Rough figures, taken from calculations and perturbed at random.

Here the band offset shift (In₀.₂₅Ga₀.₇₅N − GaN) for Sc in place of Ga or In at the interface of In0.25Ga0.75N on GaN(0001) (0.95×10¹⁴ per cm²) (remark: a nearly equal site gives another shift) is given by approximate r2SCAN as 0.0 eV.
Evaluating the E_seg,min for S in W at 750 K with approximate r2SCAN gives -4.03 eV.
For germanium substituted for aluminum or gallium at the interface between Al₀.₅Ga₀.₅As and the GaAs(001) substrate (incorporated dose: 1.56x10^14 at/cm2), the energy on the Ga site in the first atomic layer of Al₀.₅Ga₀.₅As relative to the main interface site expected from approximate HSE06 is about 0.0 eV.
For reference, the approximate PBE0 pairing energy for La(Hf)′ + Mg(Hf)× ⇌ (La(Hf)-Mg(Hf))′ (> 0 is attractive) for La on Hf's site next to Mg on Hf's site in monoclinic HfO2 (P21/c) (remark: the host may rearrange around La_Hf–Mg_Hf(-1)) is about 1.05 eV.
The table lists the approximate r²SCAN (VASP, relaxed) segregation energy with respect to a bulk site for B for Si in plane 4 (site 1, with 4 Si as neighbours) at a contact of amorphous Ti0.50Si0.50 on Si, sample 26 as -0.9 eV.
Our approximate r²SCAN (Ansatz, unrelaxed) estimate of the segregation energy with respect to a bulk site for P substituting for Si in the film (site 12, 7 Ti and 1 Si neighbors) of the amorphous Ti₀.₅₀Si₀.₅₀/Si contact (wide sample 1) is about -0.9 eV.
The approximate r2SCAN prediction for the mean segregation energy ΔE_seg per point defect of a Σ5(310) boundary in molybdenum with S occupying interstice 1 and O occupying interstice 2 is -2.3 eV.
In approximate r2SCAN, the grain boundary segregation free energy associated with Mo dissolved in Cu at 750 K is -0.54 eV.
Next is Pm-3m ScPt(110) on C2/m In2Si2O7(110) (remark: this method failed a lab check: a barrier's change between two metals on one substrate), where approximate r²SCAN+rVV10 with HSE06 band edges puts the hole barrier height at 3.43 eV.
